Machine-learning estimates, not calculations

[ML-predicted HSE06] 3C-carborundum, diffusion of Si-site Co via Si vacancies, +2 charge state: migration barrier = 5.8 eV
[estimated r2SCAN] corundum aluminum(III) oxide, diffusion of Al-site Re via Al vacancies, -3 charge state: migration barrier = 2.86 eV
[estimated r2SCAN] zinc-blende ZnTe, diffusion of Zn-site Ta via Zn vacancies, -2 charge state: migration barrier = 1.53 eV
[ML-predicted HSE06] wurtzite beryllium monoxide, diffusion of O-site Br via O vacancies, +3 charge state: migration barrier = 3.41 eV